ML-r2SCAN+rVV10 predicts that AgLaCaTe3 in No. 11 has a hole effective mass of 0.69 m0.
ML-r²SCAN gives Au2Al2Li4Se5S3 in No. 5 a hole effective mass of 1.40 m0.
ML-r2SCAN+U gives GaMnYO5 in No. 55 a hole effective mass of 4.1 m0.
ML-r2SCAN+U predicts that VAs4O12 in No. 12 has a hole effective mass of 11.6 m0.